Compound & Symmetry & Case & Theory & Remark & Result \\
\hline
BaCa₃Ge₂ & Pmc2₁ & Li_Ca, in the growth that favours it most & ML-r²SCAN with HSE06 band edges & further charges may be stable & midgap formation energy 0.29 eV \\
CsKHg₂As₂S₆ & P1̄ & Hg_As, in the growth that favours it most & ML-r²SCAN+rVV10 with HSE06 band edges & further charges may be stable & midgap formation energy 0.78 eV \\
Ac₂WO₆ & Pmn2₁ & Ac_W, in the growth that favours it most & ML-r²SCAN with HSE06 band edges & further charges may be stable & midgap formation energy 2.71 eV \\
P₃H₂C₃NF₇ & P1̄ & v_F, in the growth that favours it most & ML-r²SCAN with HSE06 band edges & further charges may be stable & midgap formation energy 1.72 eV \\
ZnTiO₃ & R3̄ & Agᵢ & an ML model of the study of a defect (r²SCAN, against HSE06's band edges) & further charges may be stable & defect formation energy at mid-gap under the most favorable growth conditions 3.91 eV \\
ZnInGaO₄ & Cmcm & Mn_Zn, in the growth that favours it most & ML-r²SCAN with HSE06 band edges & further charges may be stable & midgap formation energy -0.22 eV \\
Cu₃POSe₃ & Cm & S_Se, in the growth that favours it most & ML-r²SCAN with HSE06 band edges & further charges may be stable & midgap formation energy -0.03 eV \\
TlLuTe₂ & R3̄m & Mn_Te, in the growth that favours it most & ML-r²SCAN+rVV10 with HSE06 band edges & further charges may be stable & midgap formation energy 2.05 eV \\
In₂SnI₈ & C2/m & Zn_In & an ML model of the study of a defect (r²SCAN+rVV10, against HSE06's band edges, with one trapped carrier's self-interaction removed) & further charges may be stable & defect formation energy at mid-gap under the most favorable growth conditions 0.38 eV \\
Ba₂TiSnO₆ & Fm3̄m & F_O, in the growth that favours it most & ML-r²SCAN with HSE06 band edges & further charges may be stable & midgap formation energy -0.10 eV \\
PdHf₁₅O₃₂ & P1 & Hf_Pd, in the growth that favours it most & ML-r²SCAN with HSE06 band edges & further charges may be stable & midgap formation energy -0.10 eV \\
CuScO₂ & P6₃/mmc & Cr_Cu, in the growth that favours it most & ML-r²SCAN with HSE06 band edges & further charges may be stable & midgap formation energy 3.53 eV \\
Bi₂W₃O₁₂ & P2₁/c & Bi_W, in the growth that favours it most & ML-r²SCAN with HSE06 band edges & further charges may be stable & midgap formation energy 2.61 eV \\
SrBi₂O₄ & Pmna & F_O, in the growth that favours it most & ML-r²SCAN with HSE06 band edges & further charges may be stable & midgap formation energy 0.07 eV \\
Rh2O3(II)-type Al₂O₃ & - & C_O & an ML model of the study of a defect (r²SCAN, against HSE06's band edges) & further charges may be stable & defect formation energy at mid-gap under the most favorable growth conditions 5.08 eV \\
La₂O₂Te & I4/mmm & Zr_La, in the growth that favours it most & ML-r²SCAN with HSE06 band edges & further charges may be stable & midgap formation energy 0.32 eV \\
Mg5MnSe6 & C2/m & N on Se's site, in the growth that favours it most & ML-r²SCAN with HSE06 band edges & further charges may be stable & midgap formation energy 1.54 eV \\
BeZnTe₂ & P2/c & Hᵢ, in the growth that favours it most & ML-r²SCAN+rVV10 with HSE06 band edges & further charges may be stable & midgap formation energy 1.29 eV \\
Sr3SnO & P63/mmc & interstitial H & an ML model of the study of a defect (r²SCAN, against HSE06's band edges) & further charges may be stable & defect formation energy at mid-gap under the most favorable growth conditions 0.62 eV \\
Al₂GeTe & I4̄2d & As_Te & an ML model of the study of a defect (r²SCAN, against HSE06's band edges) & further charges may be stable & defect formation energy at mid-gap under the most favorable growth conditions 0.23 eV \\
SiS₂ & Ibam & N_S, in the growth that favours it most & ML-r²SCAN+rVV10 with HSE06 band edges & further charges may be stable & midgap formation energy 2.38 eV \\
LaGd₂BiSe₃S₃ & P3̄ & Br_S, in the growth that favours it most & ML-r²SCAN with HSE06 band edges & further charges may be stable & midgap formation energy 0.28 eV \\
CsRb₄K₃F₈ & R3̄m & v_Rb, in the growth that favours it most & ML-r²SCAN with HSE06 band edges & further charges may be stable & midgap formation energy -1.07 eV \\
TlYTe₂ & R3̄m & Sc_Y, in the growth that favours it most & ML-r²SCAN+rVV10 with HSE06 band edges & further charges may be stable & midgap formation energy -0.08 eV \\